Surrogate-model predictions (not simulated directly):

Sr6AsSb2Br3 [C2/m, #12]; ML-r²SCAN+rVV10; hole DOS effective mass 2.1 m₀
tetragonal Cl$_6$Cs$_2$CuNi [No. 129]; ML-r²SCAN+U+rVV10; hole DOS effective mass 2.7 m₀
Rb2HfSbO3F4 [P21/c]; ML-r²SCAN+U; hole DOS effective mass 6 m₀
BaCu3GaS4 [P3221]; ML-r²SCAN+rVV10; hole DOS effective mass 2.0 m₀
rhombohedral Cs$_6$Pb$_3$Po$_3$S$_{16}$Se$_3$W$_9$ [No. 146]; ML-r²SCAN+rVV10; hole DOS effective mass 3.4 m₀
monoclinic BaS$_4$Sb$_2$ [No. 9]; ML-r²SCAN+rVV10; hole DOS effective mass 2.6 m₀
orthorhombic AgBaGdSe$_3$ [No. 63]; ML-r²SCAN+rVV10; hole DOS effective mass 0.8 m₀
triclinic H$_2$MoO$_6$Ru [No. 2]; ML-DFT-r2SCAN; hole DOS effective mass 5 m₀
RbAc3Mg5PH17 [P21/m]; ML-DFT-r2SCAN; hole DOS effective mass 2.8 m₀
monoclinic At$_7$BrPt$_3$ [No. 8]; ML-r²SCAN+rVV10; hole DOS effective mass 2.6 m₀
monoclinic CdO$_5$ScTa [No. 15]; ML-DFT-r2SCAN; hole DOS effective mass 5 m₀
Ba3Ti2O7 [Fmmm]; ML-r²SCAN+U; hole DOS effective mass 4 m₀
tetragonal NiO$_4$Sm$_2$ [No. 139]; ML-DFT-r2SCAN; hole DOS effective mass 2.4 m₀
LiTlHgF6 [P42nm]; ML-DFT-r2SCAN; hole DOS effective mass 8 m₀
monoclinic BeH$_3$Na [No. 14]; ML-DFT-r2SCAN; hole DOS effective mass 3.5 m₀
monoclinic AmO$_8$TlV$_2$ [No. 12]; ML-DFT-r2SCAN; hole DOS effective mass 9 m₀
triclinic NaO$_6$ScTi$_2$ [No. 1]; ML-DFT-r2SCAN; hole DOS effective mass 8 m₀
monoclinic Cu$_2$InLaO$_5$ [No. 7]; ML-DFT-r2SCAN; hole DOS effective mass 6 m₀
cubic HK$_3$S [No. 221]; ML-r²SCAN+rVV10; hole DOS effective mass 11 m₀
Rb2Ag2HgCl6 [C2/m]; ML-r²SCAN+rVV10; hole DOS effective mass 6 m₀
monoclinic HNaO$_6$P$_2$ [No. 15]; ML-DFT-r2SCAN; hole DOS effective mass 13 m₀
orthorhombic BaCd$_2$Te$_3$ [No. 31]; ML-r²SCAN+rVV10; hole DOS effective mass 1.0 m₀
trigonal Br$_9$CaGe$_2$Rb$_3$ [No. 164]; ML-r²SCAN+rVV10; hole DOS effective mass 1.1 m₀
hexagonal AgO$_5$Si$_2$ [No. 193]; ML-DFT-r2SCAN; hole DOS effective mass 8 m₀
Al2SeF4 [Cmcm]; ML-r²SCAN+rVV10; hole DOS effective mass 3.3 m₀
monoclinic CeO$_6$RuSr$_2$ [No. 12]; ML-r²SCAN+U; hole DOS effective mass 4 m₀
Cs3CuOS9 [Cmce]; ML-r²SCAN+rVV10; hole DOS effective mass 8 m₀
monoclinic As$_2$Ba$_6$BiP [No. 14]; ML-r²SCAN+rVV10; hole DOS effective mass 3.3 m₀
Na2MnSnO4 [P2/c]; ML-r²SCAN+U; hole DOS effective mass 11 m₀
orthorhombic BiCuHfTe$_4$ [No. 74]; ML-DFT-r2SCAN; hole DOS effective mass 0.5 m₀
orthorhombic BrO$_2$SbSn [No. 63]; ML-DFT-r2SCAN; hole DOS effective mass 2.2 m₀
PdSO4 [C2/m]; ML-r²SCAN+rVV10; hole DOS effective mass 7 m₀